Estimates for ideal, clean interfaces

surrogate r2SCAN+rVV10 predicts that InGaN₂(100) [wurtzite (11-20)] covered by PtCoO₂(0001) (remark: this method failed a lab check: work of separation) has an interfacial work of separation of 3.56 J m-2.